Read every value below as a machine-learned estimate of what the stated method would give, not as a calculation or measurement. Some random noise has been added.

As for the Cl-on-O substitution and interstitial Ni in adjacent positions in the zircon, ZrSiO4 lattice, the defect-pair binding energy (all species neutral, positive for attraction) with ML-HSE06 comes out at -0.3 eV.
The ML-HSE06 number for the pair binding energy (energy of the isolated neutral defects minus that of the neutral pair) of the first-neighbour pair formed by Si on the F sublattice and the H_i defect in CaF2 (Fm-3m) is 4.6 eV.
Next is the nearest-neighbour pair of the Cr_i defect and Mo substituting for Al in AlAs (F-43m), where ML-HSE06 puts the pair stabilization energy (energy saved by combining two neutral defects into a neutral complex) at 2.0 eV.
ML-HSE06 | a pair of adjacent defects in MoS2 (P63/mmc) comprising the O-on-S substitution and Br occupying one S site | pair dissociation energy (energy needed to split the neutral pair into isolated neutral defects) | 0.34 eV
